Neural-network predictions for materials that may not exist (not first-principles results).

Calculations on Mg4RhFeH4 (P4mm) with ML-r2SCAN yield a shear modulus of 48 GPa.